{"compound": "LaSiScTaOx glass (La:Si:Sc:Ta = 42:21:21:16)", "method": "ML-r2SCAN meta-GGA", "remark": "a learned potential made the glass", "predicted E_g including tail states [eV]": 4.22}
{"compound": "Si–As–Sb–Se glass (15 at.% Si, 9 at.% As, 38 at.% Sb and 38 at.% Se)", "method": "ML-HSE06 hybrid DFT", "remark": "a learned potential made the glass", "predicted energy gap excluding band tails [eV]": 1.67}
{"compound": "silicon aluminum tantalum oxide glass (Al/(Si+Al+Ta) = 0.1, Ta/(Si+Al+Ta) = 0.06)", "method": "ML-HSE06 hybrid DFT", "remark": "a learned potential made the glass", "predicted E_g including tail states [eV]": 5.57}
{"compound": "Si-Mg-O-N glass (cation ratio Si:Mg = 67:33, N/(N+O) = 0.21)", "method": "ML-HSE06 hybrid DFT", "remark": "a learned potential made the glass", "predicted E_g including tail states [eV]": 4.51}
{"compound": "AlLaTaOx glass (Al:La:Ta = 54:33:13)", "method": "ML-r2SCAN meta-GGA", "remark": "a learned potential made the glass", "predicted E_g including tail states [eV]": 4.17}
{"compound": "Ge–S glass (11 at.% Ge and 89 at.% S)", "method": "ML-HSE06 hybrid DFT", "remark": "a learned potential made the glass", "predicted energy gap excluding band tails [eV]": 3.25}
{"compound": "Se–S glass (37 at.% Se and 63 at.% S)", "method": "ML-HSE06 hybrid DFT", "remark": "a learned potential made the glass", "predicted energy gap excluding band tails [eV]": 2.84}
{"compound": "Ta–Te–Se glass (16 at.% Ta, 66 at.% Te and 18 at.% Se)", "method": "ML-HSE06 hybrid DFT", "remark": "a learned potential made the glass", "predicted energy gap excluding band tails [eV]": 1.39}
{"compound": "AlSrTaSiOx glass (Al:Sr:Ta:Si = 54:28:11:7)", "method": "ML-HSE06 hybrid DFT", "remark": "a learned potential made the glass", "predicted E_g including tail states [eV]": 5.22}
{"compound": "amorphous Ge41Si11Se30S18", "method": "ML-HSE06 hybrid DFT", "remark": "a learned potential made the glass", "predicted energy gap excluding band tails [eV]": 1.93}
{"compound": "amorphous Sb14Se72S14", "method": "ML-HSE06 hybrid DFT", "remark": "a learned potential made the glass", "predicted energy gap excluding band tails [eV]": 1.80}
{"compound": "Ge-Y-O-N glass (cation ratio Ge:Y = 97:3, N/(N+O) = 0.25)", "method": "ML-r2SCAN meta-GGA", "remark": "a learned potential made the glass", "predicted E_g including tail states [eV]": 2.65}